Estimates, from a fitted model

For each compound: ML-estimated bulk modulus [gigapascals]; ML-estimated thermal conductivity λ [W/(cm K)]; ML-estimated formation enthalpy [eV/atom]
Fe3C3N, 170 0.093 0.14
La2HfO5, 130 0.0350 -3.85
Ba2Ca2As0.2P1.8O, 52 0.0110 -1.82
P3Sb2O9, 32 0.0267 -2.07
Al2Cd2SeSnTe5, 30 0.0065 -0.53
ZrClO (P21/m), 43 0.0447 -2.84
ScIN, 37 0.0499 -1.50
SnFe2Nb2O10, 200 0.0347 -2.31